The following values are all machine-learning estimates of the named functional's results, rather than calculations or measurements. Some random noise has been added.

Entry for an interface holding 1.3e15 atoms/cm² of sulfur between AgMg(110) and MoB$_{2}$(10-14) (rhombohedral MoB$_{2}$ structure) (remark: not checked against measurements): ML-predicted DFT (r2SCAN) work of separation (relaxed, with the impurity staying on whichever surface gives the lower energy) = 1.2 J m-2.
The binding energy of the added interstitial that ML-predicted hybrid DFT (HSE06) assigns to the complex formed when the nitrogen interstitial joins the Al4V cluster in silicon-I (remark: all defects neutral) is 5.12 eV.
With ML-predicted hybrid DFT (HSE06), the binding energy E_b for neutral pair from neutral constituents (isolated defects minus complex) for Cd on Zn's site next to interstitial Zn in InGaZnO4 (P2/m, an ordered alloy) is about 0.75 eV.
The ML-predicted r2SCAN+rVV10 data give the relaxed work of separation (impurity left on the energetically preferred surface) for the interface between Au(001) and TiSi(110) (FeB structure) containing a sheet density of 5.4e14 manganese atoms per cm² (remark: this method has passed no lab check, and failed one on pairs that react) as about 3.2 J m-2.
We report the ML-predicted hybrid DFT (HSE06) binding energy (positive if they attract) (between neutral defects) for Co<sub>i</sub>-Fe<sub>Ge</sub> in α-germanium as 1.76 eV.
For a cluster of two Be and one Sn substituted next to a vacancy in Ge (germanium), we find the ML-predicted hybrid DFT (HSE06) cluster binding energy (isolated neutral vacancy and dopants minus the neutral cluster) to be 2.2 eV.
Result for IrSn$_{2}$ on Si(110) with the B_i defect at the interface (remark: an idealized interface), ML-predicted DFT (r2SCAN) level, interfacial dopant segregation energy: -3.76 eV.
The ML-predicted hybrid DFT (HSE06) result for the pair binding energy (neutral defects, energy released on pairing) of the complex formed by Be replacing Ge and C replacing Si in zinc blende SiGe (F-43m, an ordered alloy) is about 0.1 eV.
[ML-predicted DFT (r2SCAN)] The interface segregation energy (referenced to the dopant inside the semiconductor, negative if the best interface site attracts it) for ZrGe on Si(111) with the Zr_i defect at the interface (remark: an idealized interface) is -0.98 eV.
For a system consisting of Ba at the Zr position neighboring Zn at the Zr position in ZrHfO4 (Pc, monoclinic, an ordered alloy), the ML-predicted hybrid DFT (HSE06) binding energy (positive if they attract) (between neutral defects) is about 0.7 eV.
